Surrogate-model predictions for real and hypothetical materials:

When SrHfO₃(010)/RuAs₂(010) is calculated with ML-r²SCAN+rVV10 with HSE06 band edges, the valence-band edge of SrHfO₃ above that of RuAs₂ is -2.06 eV.
When Pm-3m Sr3BiN(110) on R-3m Sb2Te3(0001) is calculated with ML-r²SCAN+rVV10 with HSE06 band edges, the valence-band edge of Sr₃BiN above that of Sb₂Te₃ is 0.63 eV.
When ZnAl₂O₄(110)/RbSmO₂(101̄4) is calculated with ML-r²SCAN+rVV10 with HSE06 band edges (remark: 4f levels left out), the valence-band edge of ZnAl₂O₄ above that of RbSmO₂ is -1.48 eV.
We ran ML-r²SCAN+rVV10 with HSE06 band edges on P43212 ZnP2(001) on P212121 MgO2H2(101) and found that its valence-band edge of ZnP₂ above that of MgO₂H₂ is 3.20 eV.
We ran ML-r²SCAN+rVV10 with HSE06 band edges on P42/mnm ZnF2(101) on P63/mmc WSe2(0001) and found that its valence-band edge of ZnF₂ above that of WSe₂ is -4.31 eV.
When ZnO(112̄0)/CsS(101) is calculated with ML-r²SCAN+rVV10 with HSE06 band edges, the valence-band edge of ZnO above that of CsS is -1.19 eV.
When Sr₃Sn₂O₇(001)/ScAl₃C₃(0001) is calculated with ML-r²SCAN+rVV10 with HSE06 band edges, the valence-band edge of Sr₃Sn₂O₇ above that of ScAl₃C₃ is -3.91 eV.
We ran ML-r²SCAN+rVV10 with HSE06 band edges on RbLuO₂(0001)/Si(110) and found that its valence-band edge of RbLuO₂ above that of Si is -0.31 eV.
We ran ML-r²SCAN+rVV10 with HSE06 band edges on SiSe₂(010)/Si₃Ge(112) [diamond structure (110)] and found that its valence-band edge of SiSe₂ above that of Si₃Ge is -1.39 eV.
When AlInN₂(110) [wurtzite (10-10)]/InGaSb₂(112) [zincblende (110)] is calculated with ML-r²SCAN+rVV10 with HSE06 band edges, the valence-band edge of AlInN₂ above that of InGaSb₂ is -1.95 eV.
When KPrS₂(101̄4)/CuO(101̄0) [P6₃mc] is calculated with ML-r²SCAN+rVV10 with HSE06 band edges (remark: 4f levels left out), the valence-band edge of KPrS₂ above that of CuO is -0.06 eV.
We ran ML-r²SCAN+rVV10 with HSE06 band edges on CaF₂(111)/cubic GeTe(100), lattice match 2 and found that its valence-band edge of CaF₂ above that of GeTe is -5.56 eV.